# Properties predicted by machine learning

Calculations on the interface of ZnSe1−xTex (x = 0.75) with MgSe1−xTex (x = 0.75), (001) orientation, at the in-plane lattice constant of CdTe with ML-HSE06 with spin–orbit coupling (remark: this method failed a lab check) yield a conduction-band edge of MgSe0.25Te0.75 above that of ZnSe0.25Te0.75 of 0.68 eV.

With ML-HSE06 with spin–orbit coupling, we obtain for Al0.3125Ga0.6875As0.75P0.25/Al0.5Ga0.5As0.4375P0.5625 on GaAs(001) (remark: this method failed a lab check) a conduction-band edge of Al0.5Ga0.5As0.4375P0.5625 above that of Al0.3125Ga0.6875As0.75P0.25 of -0.23 eV.

With ML-HSE06 with spin–orbit coupling, we obtain for the interface of Si1−xGex (x = 0.75) with Si1−xGex (x = 0.53125), (001) orientation, at the in-plane lattice constant of Si0.875Ge0.125 (remark: this method failed a lab check) a conduction-band edge of Si0.46875Ge0.53125 above that of Si0.25Ge0.75 of -0.08 eV.

Calculations on the interface of AlxGa1−xN (x = 0.375) with InxAl1−xN (x = 0.3125), (0001) orientation, at the in-plane lattice constant of GaN with ML-HSE06 with spin–orbit coupling (remark: this method failed a lab check) yield a conduction-band edge of In0.3125Al0.6875N above that of Al0.375Ga0.625N of -0.65 eV.

With ML-HSE06 with spin–orbit coupling, we obtain for the interface of Si1−xGex (x = 0.9375) with ZnS1−xSex (x = 0.75), (110) orientation, at the in-plane lattice constant of Si0.25Ge0.75 (remark: this method failed a lab check) a conduction-band edge of ZnS0.25Se0.75 above that of Si0.0625Ge0.9375 of 0.01 eV.

With ML-HSE06 with spin–orbit coupling, we obtain for the interface of AlAs1−xSbx (x = 0.8125) with GaAs1−xSbx (x = 0.5), (001) orientation, at the in-plane lattice constant of InAs (remark: this method failed a lab check) a conduction-band edge of GaAs0.5Sb0.5 above that of AlAs0.1875Sb0.8125 of -0.77 eV.

Calculations on the interface of InAs with InxAl1−xSb (x = 0.25), (110) orientation, at the in-plane lattice constant of InAs with ML-HSE06 with spin–orbit coupling (remark: this method failed a lab check) yield a conduction-band edge of In0.25Al0.75Sb above that of InAs of 1.29 eV.

With ML-HSE06 with spin–orbit coupling, we obtain for the interface of ZnO with AlxGa1−xN (x = 0.8125), (0001) orientation, at the in-plane lattice constant of Mg0.0625Zn0.9375O (remark: this method failed a lab check) a conduction-band edge of Al0.8125Ga0.1875N above that of ZnO of 1.31 eV.

Calculations on GaSb/In0.375Al0.625As0.75Sb0.25 on GaAs(001) with ML-HSE06 with spin–orbit coupling (remark: this method failed a lab check) yield a conduction-band edge of In0.375Al0.625As0.75Sb0.25 above that of GaSb of -0.04 eV.

With ML-HSE06 with spin–orbit coupling, we obtain for the interface of Al0.75Ga0.25As0.75Sb0.25 with InxGa1−xAs (x = 0.25), (001) orientation, at the in-plane lattice constant of GaAs (remark: this method failed a lab check) a conduction-band edge of In0.25Ga0.75As above that of Al0.75Ga0.25As0.75Sb0.25 of -0.41 eV.

Calculations on In0.125Ga0.875As0.1875Sb0.8125/HgTe on GaAs(001) with ML-HSE06 with spin–orbit coupling (remark: this method failed a lab check) yield a conduction-band edge of HgTe above that of In0.125Ga0.875As0.1875Sb0.8125 of -0.74 eV.

Calculations on InAs0.5Sb0.5/In0.8125Al0.1875As0.6875Sb0.3125 on In0.25Al0.75As(001) with ML-HSE06 with spin–orbit coupling (remark: this method failed a lab check) yield a conduction-band edge of In0.8125Al0.1875As0.6875Sb0.3125 above that of InAs0.5Sb0.5 of 0.11 eV.

With ML-HSE06 with spin–orbit coupling, we obtain for Hg0.375Cd0.625Se0.5625Te0.4375/MgTe on CdTe(110) (remark: this method failed a lab check) a conduction-band edge of MgTe above that of Hg0.375Cd0.625Se0.5625Te0.4375 of 1.72 eV.

Calculations on the interface of Si1−xGex (x = 0.6875) with MgS1−xSex (x = 0.3125), (110) orientation, at the in-plane lattice constant of GaAs0.19P0.81 with ML-HSE06 with spin–orbit coupling (remark: this method failed a lab check) yield a conduction-band edge of MgS0.6875Se0.3125 above that of Si0.3125Ge0.6875 of 0.35 eV.

With ML-HSE06 with spin–orbit coupling, we obtain for the interface of AlxGa1−xAs (x = 0.25) with In0.25Ga0.75As0.0625P0.9375, (001) orientation, at the in-plane lattice constant of In0.375Al0.625As (remark: this method failed a lab check) a conduction-band edge of In0.25Ga0.75As0.0625P0.9375 above that of Al0.25Ga0.75As of 0.10 eV.

With ML-HSE06 with spin–orbit coupling, we obtain for the interface of In0.1875Ga0.8125As0.0625Sb0.9375 with InxAl1−xAs (x = 0.5625), (001) orientation, at the in-plane lattice constant of Al0.5625Ga0.4375Sb (remark: this method failed a lab check) a conduction-band edge of In0.5625Al0.4375As above that of In0.1875Ga0.8125As0.0625Sb0.9375 of -0.19 eV.

With ML-HSE06 with spin–orbit coupling, we obtain for InP/GaAs0.125Sb0.875 on GaSb(001) (remark: this method failed a lab check) a conduction-band edge of GaAs0.125Sb0.875 above that of InP of 0.27 eV.

Calculations on the interface of Zn0.125Cd0.1875Mg0.6875S with InxGa1−xAs (x = 0.75), (001) orientation, at the in-plane lattice constant of InP with ML-HSE06 with spin–orbit coupling (remark: this method failed a lab check) yield a conduction-band edge of In0.75Ga0.25As above that of Zn0.125Cd0.1875Mg0.6875S of -0.98 eV.

Calculations on AlAs0.25Sb0.75/In0.6875Al0.3125As on In0.125Al0.875Sb(110) with ML-HSE06 with spin–orbit coupling (remark: this method failed a lab check) yield a conduction-band edge of In0.6875Al0.3125As above that of AlAs0.25Sb0.75 of -1.10 eV.

With ML-HSE06 with spin–orbit coupling, we obtain for the interface of MgS1−xTex (x = 0.75) with Zn0.3125Mg0.6875Se0.3125Te0.6875, (001) orientation, at the in-plane lattice constant of InP (remark: this method failed a lab check) a conduction-band edge of Zn0.3125Mg0.6875Se0.3125Te0.6875 above that of MgS0.25Te0.75 of -0.08 eV.

Calculations on the interface of In0.8125Al0.125Ga0.0625As with InAs1−xPx (x = 0.5), (110) orientation, at the in-plane lattice constant of GaSb with ML-HSE06 with spin–orbit coupling (remark: this method failed a lab check) yield a conduction-band edge of InAs0.5P0.5 above that of In0.8125Al0.125Ga0.0625As of 0.05 eV.

With ML-HSE06 with spin–orbit coupling, we obtain for the interface of AlxGa1−xAs (x = 0.625) with Zn0.0625Cd0.5Mg0.4375S0.625Se0.375, (001) orientation, at the in-plane lattice constant of Zn0.0625Cd0.9375S (remark: this method failed a lab check) a conduction-band edge of Zn0.0625Cd0.5Mg0.4375S0.625Se0.375 above that of Al0.625Ga0.375As of -0.50 eV.

With ML-HSE06 with spin–orbit coupling, we obtain for In0.3125Al0.1875Ga0.5Sb/GaAs on InP(001) (remark: this method failed a lab check) a conduction-band edge of GaAs above that of In0.3125Al0.1875Ga0.5Sb of -0.54 eV.

With ML-HSE06 with spin–orbit coupling, we obtain for the interface of InxAl1−xP (x = 0.875) with Hg0.0625Zn0.125Cd0.8125Se, (001) orientation, at the in-plane lattice constant of InP (remark: this method failed a lab check) a conduction-band edge of Hg0.0625Zn0.125Cd0.8125Se above that of In0.875Al0.125P of -0.52 eV.